Crystal; Functional; Remark; Hole barrier from the first layer into the second [eV]
SrTiO3/AgNbO3 on K0.5Ag0.5Ta0.5Nb0.5O3(001); an ML model of a dielectric-dependent hybrid + spin-orbit coupling; this method failed a lab check; -0.51
β-AlIn0.25Ga0.75O3/β-Al1.5Ga0.5O3 on β-Al1.5In0.25Ga0.25O3(010); an ML model of a dielectric-dependent hybrid + spin-orbit coupling; this method failed a lab check; 0.08
β-Al₀.₂₅In₀.₅Ga₁.₂₅O₃/β-(AlₓGa₁₋ₓ)₂O₃ (x = 0.375) heterojunction, strained to β-Ga₂O₃ (001); an ML model of a dielectric-dependent hybrid + spin-orbit coupling; this method failed a lab check; 0.24
KNbO₃/BaSnO₃ heterojunction, strained to PbHf₀.₅Sn₀.₅O₃ (001); an ML model of a dielectric-dependent hybrid + spin-orbit coupling; this method failed a lab check; 0.72
NaSbO₃/Ba₀.₅Sr₀.₅Hf₀.₂₅Sn₀.₇₅O₃ heterojunction, strained to GdScO₃ (001); an ML model of a dielectric-dependent hybrid + spin-orbit coupling; this method failed a lab check; -0.10
LaₓBi₁₋ₓScO₃ (x = 0.5)/KTaO₃ heterojunction, strained to La₀.₅Bi₀.₅Ga₀.₇₅Sc₀.₂₅O₃ (001); an ML model of a dielectric-dependent hybrid + spin-orbit coupling; this method failed a lab check; 1.18
BaTiO3/LaGaO3 on KSbO3(001); an ML model of a dielectric-dependent hybrid + spin-orbit coupling; this method failed a lab check; 0.29
CaTi0.75Ge0.25O3/NaSbO3 on GdScO3(001); an ML model of a dielectric-dependent hybrid + spin-orbit coupling; this method failed a lab check; 0.69